Surrogate-model predictions

According to estimated HSE06, sulfur in place of one oxygen atom next to a missing oxygen atom in monoclinic ZrO2 (P21/c) has a binding energy (positive if they attract) (S_O(0) + v_O(+2) → S_O–v_O(+2)) of 1.05 eV.
According to ML-predicted HSE06, Hf occupying one Si site directly beside O substituting for Si in ZrSiO4 (I41/amd) (remark: shallow levels aren't counted) has a transition level above valence band (-1/-2) of 4.43 eV.
According to ML-estimated HSE06, carbon on the silicon site next to a carbon interstitial in α-quartz SiO2 has a binding energy (positive if they attract) (C_Si(0) + C_i(-2) → C_Si–C_i(-2)) of 1.95 eV.
According to ML-predicted r2SCAN, interstitially diffusing Te carrying total charge +2 in GeO2 (rutile) has a migration barrier of 1.17 eV.
At the surrogate HSE level, a vanadium interstitial defect adjacent to a Na interstitial defect in h-boron nitride (P6<sub>3</sub>/mmc, hexagonal) (remark: shallow levels aren't counted) shows a (3+/2+) charge transition level above the VBM of 1.68 eV.
At the ML-predicted HSE06 level, Be on Al's site next to interstitial Cu in sapphire (Al2O3) shows a binding energy (positive if they attract) (Be_Al(-1) + Cu_i(+2) → Be_Al–Cu_i(+1)) of 1.73 eV.
At the ML-predicted HSE06 level, interstitial Mn paired with a N_i interstitial in wurtzite GaN (P63mc) shows an energy gain upon Mn_i(0) + N_i(0) → Mn_i–N_i(0) of 1.76 eV.
According to surrogate HSE06, substitutional Fe on the Ga site paired with the P interstitial at nearest-neighbour distance in 3C-GaP has a binding energy (attraction positive) for Fe_Ga(0) + P_i(+2) → Fe_Ga–P_i(+2) of 0.93 eV.
At the ML-predicted HSE06 level, Sn substituting for B and a single As vacancy on neighbouring sites in zinc-blende BAs shows a pair binding energy (Sn_B(+1) + v_As(+1) → Sn_B–v_As(+2)) of 1.55 eV.
At the surrogate HSE06 level, mobile interstitial Cr carrying total charge +2 in GaAs (zinc-blende) shows an activation energy for migration of 0.77 eV.
According to surrogate HSE06, the Li_Si-K_i pair in silicon (remark: shallow levels aren't counted) has a ε(+1/0) above the valence band maximum of 0.06 eV.
According to ML-predicted HSE06, Fe substituting for Ti paired with Cl at a site normally held by O at nearest-neighbour distance in rutile TiO2 has a charge-conserving binding energy for Cl_O(+1) + Fe_Ti(0) → Cl_O–Fe_Ti(+1) of 0.26 eV.
According to ML-predicted r2SCAN, As migration by the interstitial mechanism in Y3Al5O12 (Ia-3d) (garnet, charge +3) has an energy barrier for diffusion (excluding formation) of 1.26 eV.
At the ML-estimated HSE06 level, a complex of an extra Cl atom between lattice sites and Sn at a site normally held by Ga at nearest-neighbour separation in β-Ga2O3 shows a charge-conserving binding energy for Sn_Ga(+1) + Cl_i(0) → Sn_Ga–Cl_i(+1) of -0.04 eV.
At the estimated r2SCAN level, interstitially diffusing Zr carrying total charge +1 in SiC (3C) shows a long-range migration barrier of 1.87 eV.
At the ML-predicted HSE06 level, a single Ag atom replacing Hf with a single F interstitial as its nearest neighbour in polar orthorhombic HfO2 (remark: shallow levels aren't counted) shows an energy of the +1/0 transition below the conduction band bottom of 5.62 eV.
At the ML-estimated HSE06 level, one I atom in place of a host Si atom with Nb substituting for Si as its nearest neighbour in zinc-blende SiGe (an ordered alloy) (remark: shallow levels aren't counted) shows a E_C − ε(+1/0) of 0.43 eV.
According to ML-estimated HSE06, interstitial Co carrying total charge +2 in HfSiO4 (I41/amd) (zircon-type) has a migration enthalpy of 0.62 eV.
According to ML-estimated HSE06, chlorine on the nitrogen site paired with a H_i interstitial in orthorhombic Si2N2O has a binding energy of the neutral pair of 2.09 eV.
According to ML-estimated HSE06, Si substituting for In beside a Ca atom occupying an In site in bixbyite In2O3 has a binding energy (positive if they attract) (Ca_In(+1) + Si_In(+1) → Ca_In–Si_In(+2)) of 0.77 eV.
At the ML-predicted HSE06 level, Bi on the Ge site paired with a Mn atom at an interstitial site in diamond-cubic Ge shows a binding energy of the complex formed via Bi_Ge(+1) + Mn_i(0) → Bi_Ge–Mn_i(+1) of 0.15 eV.
At the ML-estimated HSE06 level, Mo_int [+1] in Cu2O (cuprite) shows a hopping barrier for long-range diffusion of 0.8 eV.
At the estimated r2SCAN level, vacancy-mediated Se diffusion in TaC (Fm-3m) (rock-salt, on Ta's site, paired with a vacancy of Ta) shows an activation energy for migration of 5.14 eV.
At the surrogate HSE06 level, Ca occupying one Zr site as a nearest neighbour of the O-on-Hf substitution in HfZrO4 (Pc) (an ordered alloy) shows a binding energy of the -7 complex of -0.63 eV.